Approximate values from a learned model for real and hypothetical materials:

When P4/mmm NbRu(111) on P-3m1 HfSe2(0001) is calculated with ML-r²SCAN+rVV10 with HSE06 band edges (remark: this method failed a lab check), the electron barrier is 0.19 eV.

We ran ML-r²SCAN+rVV10 with HSE06 band edges on Cu2HgGeS4 (110) covered by LaBi (100) (remark: this method failed a lab check) and found that its electron barrier is 0.26 eV.

We ran ML-r²SCAN+rVV10 with HSE06 band edges on I41md NbP(001) on F-43m BAs(110) (remark: this method failed a lab check) and found that its electron barrier is 1.49 eV.

We ran ML-r²SCAN+rVV10 with HSE06 band edges on cubic ZnS (110) covered by monoclinic MoO2 (10-1) (remark: this method failed a lab check) and found that its electron barrier is 1.95 eV.

We ran ML-r²SCAN+rVV10 with HSE06 band edges on rhombohedral CuAlO2 (11-20) covered by Ir3Si4 (100) (remark: this method failed a lab check) and found that its electron barrier is 1.45 eV.

When TaON (111) covered by Pt (111) is calculated with ML-r²SCAN+rVV10 with HSE06 band edges (remark: this method failed a lab check), the electron barrier is 0.95 eV.

When Pm-3n Nb3Ge(100) on F-43m InAs(100) is calculated with ML-r²SCAN+rVV10 with HSE06 band edges (remark: this method failed a lab check), the electron barrier is -0.15 eV.

We ran ML-r²SCAN+rVV10 with HSE06 band edges on LaSeF (10-10) covered by Ti2O (01-11) (remark: this method failed a lab check) and found that its electron barrier is 0.08 eV.

When LiBr (100) covered by Pb (100) is calculated with ML-r²SCAN+rVV10 with HSE06 band edges (remark: this method failed a lab check), the electron barrier is 2.79 eV.

We ran ML-r²SCAN+rVV10 with HSE06 band edges on AlP (110) covered by Ti2AlC (0001) (remark: this method failed a lab check) and found that its electron barrier is 0.47 eV.

When VFeSb (110) covered by Nb3Si2 (100) is calculated with ML-r²SCAN+rVV10 with HSE06 band edges (remark: this method failed a lab check), the electron barrier is 0.69 eV.

When Ge (110) covered by ZrGe (010), coincidence cell 2 is calculated with ML-r²SCAN+rVV10 with HSE06 band edges (remark: this method failed a lab check), the electron barrier is 0.68 eV.

When SnS2 (0001) covered by NbP (101) is calculated with ML-r²SCAN+rVV10 with HSE06 band edges (remark: this method failed a lab check), the electron barrier is 0.58 eV.

We ran ML-r²SCAN+rVV10 with HSE06 band edges on Mg2Sn (110) covered by ZrN (100) (remark: this method failed a lab check) and found that its electron barrier is 0.13 eV.

When P-62m TaN(11-20) on Pm-3m KTaO3(100) is calculated with ML-r²SCAN+rVV10 with HSE06 band edges (remark: this method failed a lab check), the electron barrier is 0.40 eV.

When CaMg2N2 (0001) covered by NbRh3 (110) is calculated with ML-r²SCAN+rVV10 with HSE06 band edges (remark: this method failed a lab check), the electron barrier is 1.82 eV.